Machine-learning estimates, not calculations

{"formula": "δ-NbN(100)/Mg₃NF₃(100) junction", "xc": "estimated r2SCAN+rVV10", "remark": "this method failed a lab check: work of separation", "work of separation [J/m²]": 0.8}